Estimated by a model fitted to DFT

We ran ML-HSE06 on Be substituting for Hf and a single Al atom replacing Hf side by side in monoclinic HfO2 (space group P21/c) and found that its binding energy (positive if they attract) (Fermi level at mid-gap) is -0.03 eV.